Formula, Space group, Method, Formation enthalpy [eV/atom]
K3TiS5, I4/mcm, ML-r²SCAN+U, -1.28
La2Gd2AlCl15, P1, ML-r²SCAN+rVV10, -2.52